The following values are all machine-learning estimates of the named functional's results, rather than calculations or measurements. Some random noise has been added.

If ML-predicted r2SCAN is used for Ag(111)/rutile-type RuO2(110) with 6.8 atoms/nm² of Ti between film and substrate (remark: not checked against measurements), the resulting relaxed film-substrate work of separation is about 0.4 J/m².
Going by ML-predicted r2SCAN, the interfacial work of separation (both surfaces relaxed, impurity retained by the one that binds it more strongly) for an overlayer of CuZn(110) on HfO2(111) (baddeleyite structure) with H at an areal density of 10.3 nm^-2 at the buried interface (remark: not checked against measurements) should be 0.8 J/m2.
The table lists the ML-predicted r2SCAN relaxed work of adhesion for the Ni(111)/VN(110) (rock salt structure) interface after the addition of a sheet density of 8.4e14 Cl atoms per cm² (remark: not checked against measurements) as 0.2 J/m2.
The ML-predicted r2SCAN work of adhesion (energy per area to part the interface into relaxed surfaces, leaving the impurity where the energy is lower) for the Ni(001)/baddeleyite-type HfO2(001) boundary decorated with 11.4 atoms of Al per square nanometre (remark: not checked against measurements) is 1.7 J/m2.
If you need the relaxed interfacial work of separation for an interface holding 7.9 B atoms per square nanometre between TiAl(101) and tetragonal zirconia-type HfO2(001) (remark: this method failed a lab check: a work of adhesion's change between two substrates), ML-predicted r2SCAN+rVV10 gives about 1.60 J/m2.
With exchange and correlation described by ML-predicted r2SCAN, the interfacial work of separation (both surfaces relaxed, impurity retained by the one that binds it more strongly) for Cu(111) on MnP-type NiSi(011) with 6.0e14 Cl atoms per square centimetre where the two meet (remark: not checked against measurements) is 0.0 J/m2.
The relaxed work of separation that ML-predicted r2SCAN+rVV10 assigns to the La(001)/wurtzite-type GaN(11-20) junction incorporating 0.33 ML of S (remark: this method failed its lab check) is 2.59 J/m2.
Turning to an overlayer of K(110) on TaN-ended TaN(10-11) (tungsten carbide structure) with 1.3e15 F atoms per square centimetre at the buried interface (remark: this method has passed no lab check, and failed one on pairs that react), the ML-predicted r2SCAN+rVV10 relaxed work of separation (cost per unit area of detaching the film, with the impurity on the more favourable face) amounts to about 0.29 J/m2.
